Machine-learning estimates, not calculations

surrogate r²SCAN+rVV10 gives Pt(001) on Sn-ended Ti2SnC(0001) (211 MAX structure) (remark: this method has passed no lab check, and failed one on pairs that react) an interfacial work of separation of 4.01 J m⁻².

surrogate r²SCAN+rVV10 predicts that a film of Pm-3m YbIn (111) on Pmmn Cu3Sn (100) has an interfacial work of separation of 2.08 J m⁻².

surrogate r²SCAN+rVV10 gives a film of Ccce AuSn4 (110) on Cc Cu2SiSe3 (010) (remark: this method failed a lab check: work of separation) an interfacial work of separation of 0.67 J m⁻².

surrogate r²SCAN+rVV10 gives P21/c Pt5Se4(001) on Fm-3m Pt(110) an interfacial work of separation of 2.53 J m⁻².

surrogate r²SCAN+rVV10 gives Ru(0001) on Ti-ended Ti2AlN(0001) (211 MAX structure) (remark: this method has passed no lab check, and failed one on pairs that react) an interfacial work of separation of 5.89 J m⁻².

surrogate r²SCAN+rVV10 predicts that a film of P63/mmc Ta2GaC (0001) on I-42d CuInS2 (101) (remark: this method failed a lab check: work of separation) has an interfacial work of separation of 3.19 J m⁻².

surrogate r²SCAN+rVV10 predicts that Cmce Ga(111) on Pnma LaAsTe(001) (remark: this method failed a lab check: work of separation) has an interfacial work of separation of 1.03 J m⁻².

surrogate r²SCAN+rVV10 gives P-6m2 ZrTe(10-10) on Fm-3m ZrC(100) an interfacial work of separation of 0.59 J m⁻².

surrogate r²SCAN+rVV10 gives a Re (0001) coating on YAlO3 (001) (orthorhombic perovskite structure) (remark: this method failed a lab check: a work of adhesion's change between two substrates) an interfacial work of separation of 1.74 J m⁻².

surrogate r²SCAN+rVV10 predicts that Pmn21 WTe2(001) on P63/mmc LiO(0001) (remark: this method failed a lab check: work of separation) has an interfacial work of separation of 0.44 J m⁻².

surrogate r²SCAN+rVV10 predicts that a film of Pbam Y4C5 (010) on P63/mmc WS2 (0001) (remark: this method failed a lab check: work of separation) has an interfacial work of separation of 1.03 J m⁻².

surrogate r²SCAN+rVV10 predicts that a film of Fm-3m Cu (100) on P-3m1 BaMg2P2 (0001) (remark: this method failed a lab check: work of separation) has an interfacial work of separation of 1.5 J m⁻².

surrogate r²SCAN+rVV10 gives a film of F-43m AlAs (110) on P-1 Nb2Se9 (001) an interfacial work of separation of 0.44 J m⁻².

surrogate r²SCAN+rVV10 gives a film of P4/mmm NbIr (110) on P63/mcm Ti5Si3 (10-11) an interfacial work of separation of 4.74 J m⁻².

surrogate r²SCAN+rVV10 gives a film of P63/mmc Mg (0001) on Fd-3m LaRu2 (100) an interfacial work of separation of 2.32 J m⁻².

surrogate r²SCAN+rVV10 predicts that a film of Cmce CoGe2 (110) on P4/mmm BaNb4O6 (100) has an interfacial work of separation of 2.74 J m⁻².

surrogate r²SCAN+rVV10 predicts that a film of I4/mcm Zr2Ni (101) on Fm-3m TbTe (100) has an interfacial work of separation of 1.8 J m⁻².

surrogate r²SCAN+rVV10 gives a film of Pm-3m PrHg (110) on P-6m2 TaN (10-10) an interfacial work of separation of 2.12 J m⁻².

surrogate r²SCAN+rVV10 predicts that a film of R-3m LiPb (10-11) on I4/mcm Mo5Si3 (100) has an interfacial work of separation of 2.39 J m⁻².

surrogate r²SCAN+rVV10 gives P63/mmc AlTi4N3(0001) on Pnma YAlO3(001) (remark: this method failed a lab check: work of separation) an interfacial work of separation of 2.37 J m⁻².

surrogate r²SCAN+rVV10 gives P4/nmm PbClF(001) on Immm LiC(011) an interfacial work of separation of 0.26 J m⁻².

surrogate r²SCAN+rVV10 gives Cmcm Sr3Sn2O7(100) on Im-3 IrP3(100) an interfacial work of separation of 1.22 J m⁻².

surrogate r²SCAN+rVV10 predicts that a film of P63/mmc AuSn (10-11) on P4132 Mo3Al2C (100) has an interfacial work of separation of 2.67 J m⁻².

surrogate r²SCAN+rVV10 predicts that a film of P63/mmc Dy (0001) on Pbam Y4C5 (010) has an interfacial work of separation of 2.96 J m⁻².